A fitted model's guesses for real and hypothetical materials

| compound | space group | theory | unscreened plasma energy (minimum over polarisation directions) [eV] |
|---|---|---|---|
| Ag5GeTe6 | Amm2 | ML-r2SCAN+rVV10 | 2.4 |
| Ta6MnGa2 | P-62m | ML-DFT (r2SCAN) | 2.2 |
| Ba3CaZn4 | P4/mmm | ML-DFT (r2SCAN) | 3.6 |
| ZrLaPt2 | P4/mmm | ML-DFT (r2SCAN) | 4.4 |